Estimates for ideal, clean interfaces

Ag(100) (Fm-3m) on CaWO4(001) (I41/a) / ML-predicted r²SCAN+rVV10 (remark: this method failed a lab check: work of separation) / work of separation 0.53 J m-2
P4/mmm MnGa(001) on Fm-3m NaCl(110) / ML-predicted r²SCAN+rVV10 (remark: this method failed a lab check: work of separation) / work of separation 0.48 J m-2
Fm-3m SnF3(110) on I4/mmm La2O2Te(103) / ML-predicted r²SCAN+rVV10 / work of separation 0.67 J m-2
Fd-3m Ag2MoO4(111) on R3m MoS2(0001) / ML-predicted r²SCAN+rVV10 / work of separation 0.48 J m-2
ZnS(111)A (F-43m) on C(110) (Fd-3m) / ML-predicted r²SCAN+rVV10 / work of separation 1.56 J m-2
Co2FeAl(111) (Fm-3m) on CaAg(010) (Cmcm) / ML-predicted r²SCAN+rVV10 / work of separation 2.34 J m-2
Li(100) (Im-3m) on K2HgO2(001) (I4/mmm) / ML-predicted r²SCAN+rVV10 (remark: this method failed a lab check: work of separation) / work of separation 0.57 J m-2
Pm-3m PrCd(110) on Cmc21 Rb2Se3(010) / ML-predicted r²SCAN+rVV10 (remark: this method failed a lab check: work of separation) / work of separation 1.39 J m-2
C2/m Hf2Te(001) on P42/mnm TiO2(100) / ML-predicted r²SCAN+rVV10 (remark: this method failed a lab check: work of separation) / work of separation 1.2 J m-2
MnAs(10-10) (P63/mmc) on Nb(110) (Im-3m) / ML-predicted r²SCAN+rVV10 / work of separation 2.92 J m-2
TiN(100) (Fm-3m) on NbRuSb(110) (F-43m) / ML-predicted r²SCAN+rVV10 (remark: this method failed a lab check: work of separation) / work of separation 1.74 J m-2
PdCoO2(0001) (R-3m) on NaBr(100) (Fm-3m) / ML-predicted r²SCAN+rVV10 (remark: this method failed a lab check: work of separation) / work of separation 1.13 J m-2
Fm-3m Al(100) on I4/mmm Gd2BiO2(101) / ML-predicted r²SCAN+rVV10 / work of separation 1.02 J m-2
LuPd(110) (Pm-3m) on PtCoO2(0001) (R-3m) / ML-predicted r²SCAN+rVV10 / work of separation 5.34 J m-2
ScSi(111) (Cmcm) on FeNi3(100) (Pm-3m) / ML-predicted r²SCAN+rVV10 / work of separation 3.76 J m-2
Ti2InN(0001) (P63/mmc) on InTe(100) (Fm-3m) / ML-predicted r²SCAN+rVV10 / work of separation 2.8 J m-2